RaGeO$_{3}$ in P6$_{3}$/mmc, (10$\bar{1}$0) facet, from the bulk band edges
functional: ML-DFT (r2SCAN)
valence band maximum below the vacuum level: 4.5 eV

RuSi2 in P21/c, (010) surface, from the bulk band edges
functional: ML-hybrid DFT (HSE06)
valence band maximum below the vacuum level: 5.2 eV

Sr$_{5}$GeP$_{2}$ in C2, (131) facet, from the bulk band edges
functional: ML-hybrid DFT (HSE06)
valence band maximum below the vacuum level: 2.8 eV

Ba$_{3}$Mn$_{2}$PtO$_{9}$ in R$\bar{3}$m, (11$\bar{2}$0) facet, from the bulk band edges
functional: ML-hybrid DFT (HSE06)
valence band maximum below the vacuum level: 6.6 eV

Ga$_{4}$GeSe$_{7}$ in Pc, (102) facet, from the bulk band edges
functional: ML-DFT (r2SCAN)
valence band maximum below the vacuum level: 5.9 eV

β-CaCr$_{2}$O$_{4}$, (010) facet, from the bulk band edges
functional: ML-r2SCAN+U
valence band maximum below the vacuum level: 5.3 eV

Ca$_{4}$TiSn$_{3}$O$_{12}$ in P$\bar{1}$, (001) facet, from the bulk band edges
functional: ML-hybrid DFT (HSE06)
valence band maximum below the vacuum level: 6.7 eV

Ba$_{2}$VN$_{3}$ in Cmce, (001) facet, from the bulk band edges
functional: ML-DFT (r2SCAN)
valence band maximum below the vacuum level: 3.6 eV

Cs3NbTlCuTe5 in Fddd, (011) surface, from the bulk band edges
functional: ML-hybrid DFT (HSE06)
valence band maximum below the vacuum level: 4.1 eV

Ac$_{2}$CrN$_{4}$ in Pnma, (001) facet, from the bulk band edges
functional: ML-DFT (r2SCAN)
valence band maximum below the vacuum level: 3.3 eV

MnOsO$_{4}$ in P2/c, (010) facet, from the bulk band edges
functional: ML-hybrid DFT (HSE06)
valence band maximum below the vacuum level: 6.2 eV

SbN$_{2}$F$_{5}$ in Immm, (100) facet, from the bulk band edges
functional: ML-hybrid DFT (HSE06)
valence band maximum below the vacuum level: 10.9 eV